Estimated by a model fitted to DFT

Calculations on Ga on C's site next to Ga on Si's site in 4H-SiC with surrogate HSE06 yield a fixed-charge binding energy for Ga_C(-1) + Ga_Si(-1) → Ga_C–Ga_Si(-2) of -0.81 eV. With ML-HSE06, we obtain for the As-on-O substitution and one Y atom in place of a host Hf atom on neighbouring sites in monoclinic HfO2 in P21/c an energy gain upon As_O(+7) + Y_Hf(-1) → As_O–Y_Hf(+6) of 1.82 eV.